{"formula": "orthorhombic VCoB", "sg": "Pnma", "case": "neutral cobalt vacancy defect, Co-rich conditions", "xc": "ML-r2SCAN meta-GGA", "E_f [eV]": 2.2}
{"formula": "β-Ga2O3/β-(AlxGa1−x)2O3 (x = 0.125) interface, pseudomorphic on β-AlGaO3(−201)", "xc": "an ML model of a dielectric-dependent hybrid + SOC", "remark": "this method failed a lab check", "VBO (β-Ga2O3 relative to β-Al0.25Ga1.75O3) [eV]": 0.0}
{"formula": "monoclinic Co3Mn3Ti2O16", "sg": "Cm", "xc": "ML-HSE06 hybrid DFT", "estimated bandgap energy [eV]": 2.6}
{"formula": "VSi3Bi6Se11", "sg": "P-6m2", "xc": "ML-r²SCAN+rVV10", "modulus of elasticity in shear [GPa]": 14}
{"formula": "melt-quenched amorphous Al-B-Ga-Hf-O (cation ratio Al:B:Ga:Hf = 46:23:18:13)", "xc": "ML-r²SCAN+rVV10", "remark": "a learned potential made the glass", "modulus of elasticity in tension [GPa]": 122}
{"formula": "orthorhombic Ba2Al2Te5", "sg": "Aea2", "xc": "ML-HSE06 hybrid DFT", "remark": "without LO-TO splitting", "ω_max(Γ) [1/cm]": 378}
{"formula": "monolayer BiOBr on Fe(100)", "xc": "ML-r²SCAN+rVV10", "unrelaxed work of separation W_sep [J m-2]": 0.6}
{"formula": "orthorhombic Li3In5(110)", "sg": "Cmcm", "xc": "ML-r2SCAN meta-GGA", "vacuum work function [eV]": 3.7}
{"formula": "Ba0.5Sr0.5Sn0.5Ti0.5O3/KxNa1−xTaO3 (x = 0.5) interface, pseudomorphic on BiInO3(001)", "xc": "an ML model of a dielectric-dependent hybrid + SOC", "remark": "this method failed a lab check", "CBO (K0.5Na0.5TaO3 relative to Ba0.5Sr0.5Sn0.5Ti0.5O3) [eV]": -1.0}
{"formula": "Fm-3m SrTe(100) on Ia-3 In2O3(110)", "xc": "ML-r²SCAN+rVV10 with HSE06 band edges", "VBO (SrTe relative to In2O3) [eV]": 2.4}
{"formula": "orthorhombic Sc3Mo", "sg": "Immm", "xc": "ML-r2SCAN meta-GGA", "modulus of elasticity in shear [GPa]": 36}
{"formula": "Li4Cu2SbP", "sg": "Pmn21", "case": "at 300 K", "xc": "ML-r2SCAN meta-GGA", "isotopically pure lattice thermal conductivity [W m⁻¹ K⁻¹]": 1.8}
{"formula": "monoclinic K2(NH3)H2", "sg": "Cm", "xc": "ML-HSE06 hybrid DFT", "estimated bandgap energy [eV]": 4.4}
{"formula": "K6PbSe4", "sg": "P63mc", "case": "(10-10) surface", "xc": "ML-r2SCAN meta-GGA", "ionization energy [eV]": 2.9}
{"formula": "Ru (0001) covered by Pb (100), coincidence cell 2", "xc": "ML-r²SCAN+rVV10", "remark": "this method failed a lab check", "work of separation [J m-2]": 2.6}
{"formula": "melt-quenched amorphous Si22.6Al10.6Y3.3O59.2N4.5", "xc": "an ML model of a learned potential", "mass density (ρ) [g cm⁻³]": 2.7}
{"formula": "Zr5Te4 (100)/BaTi2O5 (001) interface", "xc": "ML-r²SCAN+rVV10 with HSE06 band edges", "remark": "this method failed a lab check", "electron barrier height [eV]": 0.5}
{"formula": "PbHfO3/PbTiO3 on Sr0.5Pb0.5TiO3(001)", "xc": "an ML model of a dielectric-dependent hybrid + SOC", "remark": "this method failed a lab check", "CBO (PbTiO3 relative to PbHfO3) [eV]": -0.5}
{"formula": "tetragonal Yb2AlPO6", "sg": "I4/m", "xc": "ML-r2SCAN meta-GGA", "estimated bandgap energy [eV]": 0.0}
{"formula": "NaInZr2S6", "sg": "P-31m", "xc": "ML-r2SCAN meta-GGA", "optical dielectric constant calculated with r2SCAN": 6.5}
{"formula": "tetragonal PbF4 (lead(IV) fluoride)", "sg": "I4/mmm", "case": "fluorine vacancy defect", "xc": "ML-r²SCAN+rVV10 with HSE06 band edges", "remark": "further charges may be stable", "charge-state transition level (0/+) referenced to the VBM [eV]": 3.0}
{"formula": "orthorhombic AgMnAuO4", "sg": "Imma", "xc": "ML-r2SCAN meta-GGA", "ε_inf": 10}
{"formula": "tetragonal ThN2 (thorium dinitride)", "sg": "I4/mmm", "xc": "ML-r²SCAN, quasi-harmonic to first order", "α_V/3 at 300 K (r2SCAN) [×10⁻⁶ K⁻¹]": 10}
{"formula": "amorphous Ga86Mg14 oxide", "xc": "an ML model of a learned potential", "mass density (ρ) [g cm⁻³]": 4.1}